Neural-network predictions for possibly hypothetical materials:

Formula, Symmetry, Case, Theory, Remark, Result
CuPd(110) on top of tetragonal zirconia-structured HfO2(101), -, -, ML-r2SCAN+rVV10, this method failed a lab check, work of separation 1.25 J/m²
NiRh2Se4, Fd-3m, "neutral Ni vacancy, Ni-rich", ML-r²SCAN, -, defect formation energy 1.01 eV
Hf3Sb on amorphous HfO2 with 2 O/nm² between them, -, -, ML-r²SCAN, a learned potential made the glass, unrelaxed work of separation 3.32 J/m²
a-Si0.51La0.37Ti0.12O1.815, -, -, an ML model of a learned potential, -, density 4.09 g/cm³
Mg12BeS13, R3, -, ML-r²SCAN, without LO-TO splitting, top optical phonon 425 cm-1
Li4Be3B3, Im-3m, (332) facet, ML-r²SCAN, -, work function 2.92 eV
Tl2Ti2O5Se2, I4/mmm, -, ML-r²SCAN, -, electronic permittivity by r2SCAN 8.2
"In0.3125Al0.4375Ga0.25N–Mg0.125Cd0.1875Zn0.6875O heterointerface, coherently strained to (0001)-oriented Mg0.25Zn0.75O", -, -, ML-HSE06 + SOC, this method failed a lab check, electron barrier from the first layer into the second -0.28 eV